Machine-learning estimates for real and hypothetical materials (not simulated directly).

According to ML-r2SCAN with HSE06 band edges, a tin vacancy defect in SnBeAg2S4 (I-4) (in the growth that favours it most) (remark: further charges may be stable) has a defect formation energy at the valence band maximum (q = 0) of 2.6 eV. At the ML-r2SCAN+rVV10 with HSE06 band edges level, an indium dopant on a cadmium site in ZnCd2S3 (Cc) (in the growth that favours it most) (remark: further charges may be stable) shows a defect formation energy at the valence band maximum (q = 0) of 0.7 eV. At the ML-r2SCAN+rVV10 with HSE06 band edges level, a nickel dopant on a cadmium site in CdMgTe2 (R3m) (in the growth that favours it most) (remark: further charges may be stable) shows a defect formation energy at the valence band maximum (q = 0) of 1.0 eV. According to ML-r2SCAN with HSE06 band edges, a zirconium dopant on a scandium site in ScLiSe2 (P-3m1) (in the growth that favours it most) (remark: further charges may be stable) has a defect formation energy at the valence band maximum (q = 0) of 0.3 eV. At the ML-r2SCAN with HSE06 band edges level, Zn on Cd's site in CdZn2Se3 (Fdd2) (in the growth that favours it most) (remark: further charges may be stable) shows a defect formation energy at the valence band maximum (q = 0) of 0.0 eV. At the ML-r2SCAN with HSE06 band edges level, Pm on Y's site in Ba3Y2WO9 (Immm) (in the growth that favours it most) (remark: further charges may be stable) shows a defect formation energy at the valence band maximum (q = 0) of 0.0 eV. According to ML-r2SCAN with HSE06 band edges, a copper vacancy defect in HgCu2GeTeS3 (Cm) (in the growth that favours it most) (remark: further charges may be stable) has a defect formation energy at the valence band maximum (q = 0) of 0.7 eV. According to ML-r2SCAN with HSE06 band edges, an indium dopant on an oxygen site in Mo4BiCs5O16 (C2/c) (in the growth that favours it most) (remark: further charges may be stable) has a defect formation energy at the valence band maximum (q = 0) of 3.5 eV.